Surrogate-model predictions

ML-estimated r2SCAN+rVV10 gives InSbS3(001) [Pnma] grown on CuSbS2(001) [Pnma] an ideal work of separation (W_sep) of 0.35 J/m2.
ML-estimated r2SCAN+rVV10 predicts that Ti(0001) [P63/mmc] grown on Ca2V2O7(001) [P-1] (remark: this method failed a lab check: work of separation) has an ideal work of separation (W_sep) of 3.2 J/m2.
ML-estimated r2SCAN+rVV10 gives MnPt(001) [P4/mmm] grown on NaCl(100) [Fm-3m] (remark: this method failed a lab check: work of separation) an ideal work of separation (W_sep) of 0.58 J/m2.
ML-estimated r2SCAN+rVV10 predicts that HfB2(11-20) [P6/mmm] grown on Ba4As2O(001) [I4/mmm] (remark: this method failed a lab check: work of separation) has an ideal work of separation (W_sep) of 1.41 J/m2.
ML-estimated r2SCAN+rVV10 predicts that Mo2C(101) [Pbcn] grown on Ag(100) [Fm-3m] has an ideal work of separation (W_sep) of 2.65 J/m2.
ML-estimated r2SCAN+rVV10 predicts that MnGa(001) [P4/mmm] grown on CoAl(110) [Pm-3m] has an ideal work of separation (W_sep) of 4.04 J/m2.
ML-estimated r2SCAN+rVV10 predicts that HfRu(100) [Pm-3m] grown on Si(110) [Fd-3m] (remark: this method failed a lab check: work of separation) has an ideal work of separation (W_sep) of 4.96 J/m2.
ML-estimated r2SCAN+rVV10 gives Be(0001) [P63/mmc] grown on IrGe4(0001) [P3121] an ideal work of separation (W_sep) of 2.72 J/m2.
ML-estimated r2SCAN+rVV10 gives Cr5B3(101) [I4/mcm] grown on W2B(001) [I4/mcm] an ideal work of separation (W_sep) of 6.7 J/m2.
ML-estimated r2SCAN+rVV10 gives TiB2(0001) [P6/mmm] grown on VRh3(111) [Pm-3m] an ideal work of separation (W_sep) of 5.76 J/m2.
ML-estimated r2SCAN+rVV10 predicts that NbIr3(100) [Pm-3m] grown on Ba2CaWO6(001) [I4/m] (remark: this method failed a lab check: work of separation) has an ideal work of separation (W_sep) of 2 J/m2.
ML-estimated r2SCAN+rVV10 predicts that PtSn2(110) [Fm-3m] grown on Pt(100) [Fm-3m] has an ideal work of separation (W_sep) of 3.17 J/m2.
ML-estimated r2SCAN+rVV10 predicts that V5Si3(100) [I4/mcm] grown on Rb2ZnCl4(011) [Pnma] (remark: this method failed a lab check: work of separation) has an ideal work of separation (W_sep) of 0.91 J/m2.
ML-estimated r2SCAN+rVV10 predicts that Cu2CdGeSe4(001) [I-42m] grown on CaNb2O4(100) [Pbcm] has an ideal work of separation (W_sep) of 0.96 J/m2.
ML-estimated r2SCAN+rVV10 gives CoPt(001) [P4/mmm] grown on Ta(110) [Im-3m] an ideal work of separation (W_sep) of 6 J/m2.
ML-estimated r2SCAN+rVV10 gives Fm-3m CdO(100) on F-43m BeS(100) an ideal work of separation (W_sep) of 1.96 J/m2.